Output of a DFT surrogate for known or invented materials (not simulated directly)

1. corundum-type Mg4Nb2O9(0001)/β-Zr2N2S(0001) junction: ML-r²SCAN+rVV10 with HSE06 band edges valence band offset of Mg4Nb2O9 with respect to Zr2N2S -2.3 eV
2. rhombohedral SrNiF6(11-20)/LuCuO2(01-12) (R-3m) junction: ML-r²SCAN+rVV10 with HSE06 band edges valence band offset of SrNiF6 with respect to LuCuO2 -2.6 eV
3. tetragonal SrTiN2(001)/monoclinic Ga2O3(100) junction: ML-r²SCAN+rVV10 with HSE06 band edges valence band offset of SrTiN2 with respect to Ga2O3 2.8 eV
4. monoclinic ScTaO4(110)/cubic GaN(110) junction: ML-r²SCAN+rVV10 with HSE06 band edges valence band offset of ScTaO4 with respect to GaN -1.8 eV